According to ML-r2SCAN, Ca₂MgO₃ (Cmc2₁, #36) (at 300 K) has a lattice contribution to thermal conductivity in the isotopically pure limit of 15 W/m·K. According to ML-r2SCAN+U, Na3CaFe2(PO4)3 (Cmcm) (at 300 K) has a lattice contribution to thermal conductivity in the isotopically pure limit of 1.7 W/m·K. According to ML-r2SCAN, Na3Zn(CO3)2Cl (Fd-3) (at 300 K) has a lattice contribution to thermal conductivity in the isotopically pure limit of 1.2 W/m·K. At the ML-r2SCAN level, LuUBiP₂S₈O₃ (C2, #5) (at 300 K) shows a lattice contribution to thermal conductivity in the isotopically pure limit of 0.7 W/m·K. At the ML-r2SCAN+rVV10 level, Ba₃Al₆SnGeTe₁₄ (R3c, #161) (at 300 K) shows a lattice contribution to thermal conductivity in the isotopically pure limit of 0.4 W/m·K. At the ML-r2SCAN level, AgSnO(PO₄) (C2/c, #15) (at 300 K) shows a lattice contribution to thermal conductivity in the isotopically pure limit of 2.0 W/m·K. According to ML-r2SCAN+U, BaMnCoO5F (P-1) (at 300 K) has a lattice contribution to thermal conductivity in the isotopically pure limit of 4 W/m·K. According to ML-r2SCAN, La₁₃Gd₃O₂₄ (C2, #5) (at 300 K) has a lattice contribution to thermal conductivity in the isotopically pure limit of 6 W/m·K. According to ML-r2SCAN, Au₂SiSe₃ (Cc, #9) (at 300 K) has a lattice contribution to thermal conductivity in the isotopically pure limit of 0.9 W/m·K. According to ML-r2SCAN, Sr₂CuGaO₃S (P4/nmm, #129) has a κL (avg., isotopically pure, 300 K, r2SCAN-BTE) of 2.9 W/m·K. At the ML-r2SCAN+rVV10 level, SnOClH (P2₁/m, #11) (temperature: 300) shows a κL (avg., isotopically pure, 300 K, r2SCAN-BTE) of 1.6 W/m·K. According to ML-r2SCAN+rVV10, ScGd₁₁N₁₂ (P4/mbm, #127) has a κL (avg., isotopically pure, 300 K, r2SCAN-BTE) of 7 W/m·K.